Estimates, from a fitted model

For each compound: ML-estimated electrical resistivity [μΩ cm]; ML-estimated Debye temperature [kelvins]; ML-estimated maximum zone-centre phonon frequency [cm⁻¹]
Ba$_{4}$CaMn$_{12}$ = 270 219 266
V5Sb3 = 270 252 289
O$_{2}$Pd$_{3}$Sn$_{2}$ = 53 220 466
Mn$_{0.004}$Cu$_{0.036}$Te$_{2}$Pd = 48 205 185
LuPd$_{2}$ = 32 244 232
La$_{0.95}$Sm$_{0.05}$CrSb$_{3}$ = 110 222 221
B$_{5}$Mg$_{2}$ = 10 1018 854
FeGdRh$_{3}$ = 90 266 263